- C₃H₈NNaO₆S (104̄) surface (P2₁/c, monoclinic): ML-r²SCAN+rVV10 VBM depth below vacuum 6.5 eV
- face-centered cubic Al, isolated S solute atom: ML-DFT (r2SCAN) heat of solution with respect to the pure elemental solute 0.8 eV
- a-TiO₂-WO₃ (25 mol% WO₃, balance TiO₂): ML-DFT (r2SCAN) (remark: a learned potential made the glass) dielectric constant κ (static) 23
- amorphous Hf64Li36 oxide: ML-DFT (r2SCAN) (remark: a learned potential made the glass) dielectric constant κ (static) 17
- Si0.0625Ge0.84375Sn0.09375/Al0.75Ga0.25As on Ge(110): ML-HSE06 + SOC (remark: this method failed a lab check) Ev(first layer) - Ev(second layer) 1.2 eV
- C₂₄H₂₂ClNO₃ (P1, triclinic): ML-r²SCAN+rVV10 me* 9 m_e
- La4MnCo3C2N4 (P1): ML-DFT-PBEsol G-modulus 64 GPa
- Au₃N₅F (Pmn2₁, orthorhombic): ML-r²SCAN+U estimated energy gap 0.0 eV
- Pnma PtSi(011) on P-3m1 CaMg2N2(0001): ML-r²SCAN+rVV10 with HSE06 band edges (remark: this method failed a lab check) Schottky barrier to the conduction band 1.9 eV
- La5Ge2S2 (Cmce): ML-DFT (r2SCAN) enthalpy of formation -1.5 eV/atom
- β-(AlₓGa₁₋ₓ)₂O₃ (x = 0.375)/β-AlGaO₃ heterojunction on β-Al₁.₂₅In₀.₅Ga₀.₂₅O₃(001): an ML model of a dielectric-dependent hybrid + SOC (remark: this method failed a lab check) Ec(second layer) - Ec(first layer) 0.3 eV
- MoSe₂(0001) [P6₃/mmc] with a K₂PtCl₄(111) [P4/mmm] overlayer: ML-r²SCAN+rVV10 with HSE06 band edges Ev(film) - Ev(substrate) -1.2 eV
- PbTiO3/LaScO3 on Ba0.5Pb0.5TiO3(001): an ML model of a dielectric-dependent hybrid + SOC (remark: this method failed a lab check) Ev(first layer) - Ev(second layer) 1.0 eV
- CsAtCl6 (R-3m): ML-r²SCAN+rVV10 me* 1.1 m_e
- rubidium lithium iodide RbLi₇I₈ (Fm3̄m, cubic): ML-hybrid DFT (HSE06) estimated energy gap 5.0 eV
- GeF₂(011) [P2₁2₁2₁]/BaMg₂Sb₂(0001) [P3̄m1] interface: ML-r²SCAN+rVV10 (remark: this method failed a lab check) separation work 0.8 J/m^2
- Zr3Ta2Ge3 (P63/mcm), (10-11) surface: ML-DFT (r2SCAN) E_surf 2.1 J/m^2
- P₂Te₃ (011̄1) surface (P3̄m1, trigonal): ML-r²SCAN+rVV10 electron work function 4.7 eV
- intermetallic TaAgLa (P6̄2m, hexagonal): ML-DFT-PBEsol electron-phonon resistivity at 300 K 107 uOhm cm
- Cu₂ZnSnS₄(100) [I4̄] with a ScN(100) [Fm3̄m] overlayer: ML-r²SCAN+rVV10 with HSE06 band edges Ev(film) - Ev(substrate) 0.6 eV
- actinium chromium rhodium phosphide AcCrRhP₂ (I4̄m2, tetragonal): ML-DFT (r2SCAN) G-modulus 47 GPa
- La₆₃Si₂₇Zn₁₀ amorphous alloy: ML-r²SCAN+rVV10 (remark: a learned potential made the glass) ΔE_form -0.4 eV/atom
- iron nickel germanide FeNi₃Ge₄ (Cmcm, orthorhombic): ML-r²SCAN, from the Fermi surface average plasma frequency ωp 3.2 eV
- TlCuSiTe₃ (P222₁, orthorhombic): ML-r²SCAN+rVV10 estimated energy gap 0.8 eV
- amorphous Si46Mg45Al9 oxide: ML-r²SCAN+rVV10 (remark: a learned potential made the glass) Young's modulus E 98 GPa
- AlAs₁₋ₓPₓ (x = 0.3125)/GaP heterojunction on GaAs₀.₇₅P₀.₂₅(001): ML-HSE06 + SOC (remark: this method failed a lab check) Ev(first layer) - Ev(second layer) -0.4 eV
- amorphous Ge32S5Se63: ML-r²SCAN with HSE06's shift (remark: a learned potential made the glass; this method failed a lab check) estimated optical band gap (Tauc) 1.6 eV
- YAl₂ZnNi₆Pt₃ (P1̄, triclinic): ML-DFT (r2SCAN) G-modulus 66 GPa
- vanadium palladium boride V₃PdB₃ (Cmcm, orthorhombic): ML-DFT (r2SCAN) G-modulus 155 GPa
- TiN(001) on BeAl2O4(101) (olivine structure): ML-r²SCAN+rVV10 (remark: this method failed a lab check) ideal work of separation (W_sep) 1.3 J/m^2
- Rh3Se8 on InGaAs2(110): ML-r²SCAN with HSE06 band edges (remark: this method failed a lab check) Schottky barrier to the conduction band 0.0 eV